| crystal | functional | mass density (ρ) [g/cc] |
|---|---|---|
| melt-quenched amorphous Ta–Si–O–N (19.9 at.% Ta, 10.7 at.% Si, 65.9 at.% O and 3.5 at.% N) | an ML model of a learned potential | 5.24 |
| melt-quenched amorphous GeSiTeSe (atomic ratio Ge:Si:Te:Se = 31:16:17:36) | an ML model of a learned potential | 4.27 |
| melt-quenched amorphous GeTeS (atomic ratio Ge:Te:S = 30:15:55) | an ML model of a learned potential | 3.11 |
| melt-quenched amorphous Sc₁₈.₆Si₁₇.₉O₆₃.₆ | an ML model of a learned potential | 2.99 |
| melt-quenched amorphous Si₂₀.₈La₁₅.₁O₆₄.₂ | an ML model of a learned potential | 4.16 |
| melt-quenched amorphous GaSiSbSe (atomic ratio Ga:Si:Sb:Se = 18:46:4:32) | an ML model of a learned potential | 3.95 |
| melt-quenched amorphous Si–Mg–O–N (32.5 at.% Si, 4 at.% Mg, 52.7 at.% O and 10.8 at.% N) | an ML model of a learned potential | 2.44 |
| amorphous Al oxynitride with 27% N | an ML model of a learned potential | 2.98 |
| amorphous As34Si13Se36Te17 | an ML model of a learned potential | 4.12 |
| amorphous Ge20Si17S33Se30 | an ML model of a learned potential | 3.00 |
| melt-quenched amorphous Al₁₇.₂La₁₂.₂Si₈.₈O₆₁.₈ | an ML model of a learned potential | 4.05 |
| melt-quenched amorphous GeAs (atomic ratio Ge:As = 37:63) | an ML model of a learned potential | 4.78 |
| amorphous Mg62Si38 oxynitride with 40% N | an ML model of a learned potential | 2.85 |
| amorphous Si58Al42 oxynitride with 17% N | an ML model of a learned potential | 2.62 |
| melt-quenched amorphous La₃₅.₂Al₄.₈O₆₀ | an ML model of a learned potential | 5.67 |
| melt-quenched amorphous Si–Mg–O–N (30.5 at.% Si, 7.6 at.% Mg, 48.2 at.% O and 13.6 at.% N) | an ML model of a learned potential | 2.55 |